Calculated results with some random noise added

monoclinic GaInO4Zn (P2/m, No. 10), (N_O + F_i) complex, compositionally ordered alloy; approximate HSE (remark: N_O–F_i(+2) can rearrange into a lower defect; N_O–F_i can rearrange into a lower defect; the host may rearrange around N_O(+3); N_O(+3) may not be converged; F_i can rearrange into a lower defect); complex binding energy (positive means attraction) for N_O^{•••} + F_i′ ⇌ (N_O–F_i)^{••} 1.41 eV
wurtzite GaN, (C_Ga + H_i) complex; approximate HSE; complex binding energy (positive means attraction) for EF = Ev + Eg/2 1.82 eV
c-Si, (Au_Si + Fe_i) complex; approximate HSE; complex binding energy (positive means attraction) for Au_Si^{×} + Fe_i^{•} ⇌ (Au_Si–Fe_i)^{•} 0.96 eV
m-HfO2, (S_O + Li_i) complex; approximate HSE (remark: S_O–Li_i(+5) may not be converged; a level of S_O–Li_i may be missing); E(5+/3+) - E_VBM 1.63 eV
beta-CSi, (C_Si + V_Si) complex; approximate HSE (remark: C_Si–v_Si can rearrange into a lower defect; v_Si can rearrange into a lower defect); complex binding energy (positive means attraction) for C_Si^{×} + V_Si^{×} ⇌ (C_Si–V_Si)^{×} 0.35 eV
orthorhombic N2OSi2 (Cmc21, No. 36), He diffusing interstitially, q = 0; approximate HSE; [0 0 1] migration barrier 0.11 eV
m-O2Zr, (Cl_O + O_i) complex; approximate HSE (remark: Cl_O–O_i(+5) has rearranged away from the named sites; the host may rearrange around Cl_O–O_i(+5); Cl_O–O_i(+5) may not be converged; Cl_O–O_i(+3) has rearranged away from the named sites); E(5+/3+) - E_VBM 0.33 eV
2H-MoS2 (P63/mmc), Se on S's site next to a vacancy of Mo; approximate HSE; E(0/−) - E_VBM 0.55 eV
HfZrO4 (Pc), W on Hf's site next to Y on Hf's site, an ordered alloy; approximate HSE; E(+/0) - E_VBM 2.7 eV
β-Ga2O3 (C2/m, No. 12), Br diffusing interstitially, q = +1; approximate HSE; [0 1 0] migration barrier 0.03 eV
wurtzite AlN (P63mc), Zn on Al's site next to Zn on Al's site; approximate HSE; complex binding energy (positive means attraction) for Zn_Al^{×} + Zn_Al^{•} ⇌ (Zn_Al–Zn_Al)^{•} -0.25 eV
cubic O3Y2, (Ca_Y + N_O) complex; approximate HSE; complex binding energy (positive means attraction) for neutral pair from neutral constituents 1.19 eV
BN (F-43m), S on N's site next to Si on B's site; approximate HSE; E(+/0) - E_VBM 4.35 eV
wurtzite OZn (P63mc, No. 186), O-vacancy-assisted migration of O-site N, q = +1; approximate r²SCAN; migration energy for two-dimensional diffusion in the (0 0 1) plane 1.07 eV
c-In2O3, (Mo_In + F_i) complex; approximate HSE (remark: Mo_In–F_i(+2) is lower with its parts further apart; F_i can rearrange into a lower defect); complex binding energy (positive means attraction) for Mo_In^{•••} + F_i′ ⇌ (Mo_In–F_i)^{••} 1.61 eV
rock-salt CTi (Fm-3m, No. 225), Ti-vacancy-assisted migration of Ti-site Mg; approximate r²SCAN (remark: The search reached its limit of time before it had tried every likely hop, so a lower path is likelier than usual; In r2SCAN the search met a form with two or more host atoms on other elements' sites, 3.7 eV under the path's top; The C atoms round a vacancy of Ti can bond to each other in many ways, of which a search meets only some); 3D migration energy barrier Em 6.25 eV
MgO (Fm-3m), Sc on Mg's site next to Sc on Mg's site; approximate HSE; complex binding energy (positive means attraction) for Sc_Mg^{×} + Sc_Mg^{×} ⇌ (Sc_Mg–Sc_Mg)^{×} 0.2 eV
C (Fd-3m), Sn on C's site next to a vacancy of C; approximate HSE; complex binding energy (positive means attraction) for EF = Ev + Eg/2 9.29 eV
α-Ge, (Bi_Ge + C_Ge) complex; approximate HSE; E(+/0) - E_VBM 0.98 eV
α-Al2O3 (R-3c, No. 167), (C_O + Hf_Al) complex; approximate HSE (remark: C_O–Hf_Al(+7) may not be converged; the host may rearrange around C_O–Hf_Al(+7); C_O(+6) may not be converged); complex binding energy (positive means attraction) for C_O^{••••••} + Hf_Al^{•} ⇌ (C_O–Hf_Al)^{•••••••} -1.74 eV
zinc-blende SiGe (F-43m), P on Ge's site next to P on Ge's site, an ordered alloy; approximate HSE (remark: P_Ge–P_Ge can rearrange into a lower defect); E(2+/+) - E_VBM 1 eV
zinc-blende AsGa (F-43m, No. 216), (Si_Ga + Sn_Ga) complex; approximate HSE; complex binding energy (positive means attraction) for neutral pair from neutral constituents -0.29 eV
zinc-blende GaP (F-43m), Zn on Ga's site next to a vacancy of P; approximate HSE; E(2+/0) - E_VBM 0.18 eV